| Crystal | Symmetry | Theory | Result |
|---|---|---|---|
| UOTe | P4/nmm | ML-r2SCAN meta-GGA | plasma frequency 0.84 eV |
| NbRu3Mo2 | Cmmm | ML-r2SCAN meta-GGA | plasma frequency 5.31 eV |
| Cr6Ni | Cmme | ML-r2SCAN meta-GGA | plasma frequency 2.12 eV |
| Hf3Ga2 | C2/m | ML-r2SCAN meta-GGA | plasma frequency 3.06 eV |
| Cr5Ni2 | I4/mmm | ML-r2SCAN meta-GGA | plasma frequency 2.40 eV |
| Ca3N | P-1 | ML-r2SCAN meta-GGA | plasma frequency 2.62 eV |
| Cs3SrDy2I6 | C2/m | ML-r²SCAN+rVV10 | plasma frequency 1.69 eV |
| Sc2ZrNi5Pb2 | P-4m2 | ML-r2SCAN meta-GGA | plasma frequency 3.52 eV |
| La2Ni2Ga | Immm | ML-r2SCAN meta-GGA | plasma frequency 3.53 eV |
| Si3Cu4 | C2/m | ML-r2SCAN meta-GGA | plasma frequency 5.53 eV |
| MnNiCu2 | Cmcm | ML-r2SCAN meta-GGA | plasma frequency 5.82 eV |
| InB2Se9 | Pmma | ML-r²SCAN+rVV10, from the Fermi surface | mean plasma energy ħω_p 2.15 eV |